Surrogate-model predictions

ML-DFT-HSE06 predicts that Cl replacing O neighboring a missing O atom in wurtzite BeO has a binding energy of the complex (positive means attraction) for neutral pair from neutral constituents of 2.11 eV.

ML-DFT-HSE06 gives substitutional S neighboring substitutional Se in cubic diamond (C) (remark: shallow levels aren't counted) a (0/-) acceptor level below the conduction band of 0.83 eV.

ML-DFT-r2SCAN gives P$_{\mathrm{i}}$ migration in 3C-SiC [F$\bar{4}$3m, #216] (q = 0) a migration barrier of 1.47 eV.

ML-predicted DFT-HSE06 predicts that B replacing Ge neighboring Si replacing Ge in alpha-quartz GeO$_2$ (remark: shallow levels aren't counted) has a (+/0) donor level above the valence band of 0.66 eV.